Estimates, from a fitted model

Here we consider I3Tl, which has an ML-estimated maximum zone-centre phonon frequency of 4.6 THz.
Here we consider Al2TeO6, which has an ML-estimated maximum zone-centre phonon frequency of 26 THz.
Here we consider Sr2Bi2Si4S13, which has an ML-estimated maximum zone-centre phonon frequency of 17 THz.
Here we consider In4Cl7, which has an ML-estimated maximum zone-centre phonon frequency of 8.7 THz.